The ML-estimated thermal conductivity of Ga2HgO4 is generally given as 4.55 W/(m K).